Estimates for ideal, clean interfaces

{"compound": "ZnF2(100) with an Ag(001) overlayer", "method": "ML-r²SCAN+rVV10", "remark": "this method has passed no lab check, and failed one on pairs that react", "ideal work of separation [J/m²]": 0.48}
{"compound": "Pt2Ge3(100) on a ZrTe5(010) substrate", "method": "ML-r²SCAN+rVV10", "ideal work of separation [J/m²]": 0.82}
{"compound": "TaB2(10-11) on a Li(111) substrate", "method": "ML-r²SCAN+rVV10", "ideal work of separation [J/m²]": 2.23}
{"compound": "Y5Ge3(10-10) on a c-BN(110) substrate", "method": "ML-r²SCAN+rVV10", "remark": "this method failed a lab check: work of separation", "ideal work of separation [J/m²]": 1.83}